Predictions of a model fitted to DFT for possibly hypothetical materials (not simulated directly).

When amorphous Hf83Sc17 oxynitride with 50% N is calculated with ML-r²SCAN with HSE06's shift (remark: a learned potential made the glass; this method failed a lab check), the predicted Tauc-plot optical bandgap is 3.21 eV. When a-Bi₂O₃–Na₂O (79 mol% Bi₂O₃, 21 mol% Na₂O) is calculated with ML-r²SCAN with HSE06's shift (remark: a learned potential made the glass; this method failed a lab check), the predicted Tauc-plot optical bandgap is 2.92 eV. We ran ML-r²SCAN with HSE06's shift on a-Ge₂₈Sb₂₃Se₄₉ (at.%) (remark: a learned potential made the glass; this method failed a lab check) and found that its predicted Tauc-plot optical bandgap is 0.84 eV. When amorphous Si46Pb25La24Fe5 oxynitride with 45% N is calculated with ML-r²SCAN with HSE06's shift (remark: a learned potential made the glass; this method failed a lab check), the predicted Tauc-plot optical bandgap is 3.27 eV. We ran ML-r²SCAN with HSE06's shift on a-(SiO₂)₀.₇₀₁(La₂O₃)₀.₂₂₇(P₂O₅)₀.₀₇₁ (remark: a learned potential made the glass; this method failed a lab check) and found that its predicted Tauc-plot optical bandgap is 6.59 eV. When amorphous Sc55Fe45 oxide is calculated with ML-r²SCAN with HSE06's shift (remark: a learned potential made the glass; this method failed a lab check), the predicted Tauc-plot optical bandgap is 4.23 eV. We ran ML-r²SCAN with HSE06's shift on amorphous Zn66Si26Nb8 oxide (remark: a learned potential made the glass; this method failed a lab check) and found that its predicted Tauc-plot optical bandgap is 3.78 eV. When amorphous La13Sb10Bi77 is calculated with ML-r²SCAN with HSE06's shift (remark: a learned potential made the glass; this method failed a lab check), the predicted Tauc-plot optical bandgap is 1.03 eV.